Y3Co4BiB8S24 (I-4m2); ML-r2SCAN+U; predicted minimum direct band gap: 0.94 eV
lanthanum tin selenide La2SnSe4 (R-3m, rhombohedral); ML-hybrid DFT (HSE06); predicted minimum direct band gap: 1.94 eV
Cs2PbBr4Cl2 (I4/mmm); ML-hybrid DFT (HSE06); predicted minimum direct band gap: 1.59 eV
Mg2HgO2I2 (C2/m); ML-HSEsol; predicted minimum direct band gap: 3.28 eV
In3Ge6N11 (P4bm); ML-hybrid DFT (HSE06); predicted minimum direct band gap: 2.63 eV
HoBiTe6Ru3Se3 (P21); ML-hybrid DFT (HSE06) (remark: 4f levels left out); predicted minimum direct band gap: 1.02 eV
C14H18Cl4MoB2 (C2/m); ML-hybrid DFT (HSE06); predicted minimum direct band gap: 2.02 eV
DyAlO3 (dysprosium aluminate) (P63cm, hexagonal); ML-hybrid DFT (HSE06) (remark: 4f levels left out); predicted minimum direct band gap: 5.78 eV
C10H12N4O2SHg (P-1, triclinic); ML-hybrid DFT (HSE06); predicted minimum direct band gap: 2.99 eV
YScGaSbO7 (Imma); ML-DFT (r2SCAN); predicted minimum direct band gap: 3.52 eV
lithium magnesium nitride Li4MgN2 (R-3m, rhombohedral); ML-hybrid DFT (HSE06); predicted minimum direct band gap: 3.09 eV
C2H6N4NaO4As (C2/c, monoclinic); ML-hybrid DFT (HSE06); predicted minimum direct band gap: 6.16 eV
GdErPu2Tl4Se8 (P-1, triclinic); ML-hybrid DFT (HSE06) (remark: 4f levels left out); predicted minimum direct band gap: 2.10 eV
strontium praseodymium gallium oxide Sr2PrGaO5 (P63/m, hexagonal); ML-DFT (r2SCAN) (remark: 4f levels left out); predicted minimum direct band gap: 3.76 eV
cesium potassium tin fluoride CsKSnF6 (Pbcn, orthorhombic); ML-hybrid DFT (HSE06); predicted minimum direct band gap: 7.83 eV
LuScO2I2 (C2/m, monoclinic); ML-r2SCAN+rVV10; predicted minimum direct band gap: 2.83 eV